Estimates for ideal, clean interfaces

## cubic CoSi(110) on top of orthorhombic Hf₃AlN(001)
estimated r2SCAN+rVV10 results
interface separation energy: 3.31 J/m²

## hexagonal NbSi₂(101̄0) on top of monoclinic Pt₃Si(101̄)
estimated r2SCAN+rVV10 results
interface separation energy: 3.92 J/m²

## Fm-3m SnTe(110) on F-43m Li2AgSb(110)
estimated r2SCAN+rVV10 results
interface separation energy: 0.89 J/m²

## bct In(101) on top of orthorhombic WTe₂(001)
estimated r2SCAN+rVV10 results
interface separation energy: 0.48 J/m²

## Ir(111) deposited on NiSi₂(111)
estimated r2SCAN+rVV10 results
remark: this method has passed no lab check, and failed one on pairs that react
work of interfacial separation per unit area: 4.25 J/m²

## zircon-type NbBO₄(110) on top of tetragonal GeO₂(100)
estimated r2SCAN+rVV10 results
interface separation energy: 2.23 J/m²

## P-6m2 MoP(0001) on Fddd Sc2Te3(001)
estimated r2SCAN+rVV10 results
remark: this method failed a lab check: work of separation
interface separation energy: 1.89 J/m²

## Ir(111) deposited on BeO(112̄0)
estimated r2SCAN+rVV10 results
remark: this method failed a lab check: a work of adhesion's change between two substrates
work of interfacial separation per unit area: 0.84 J/m²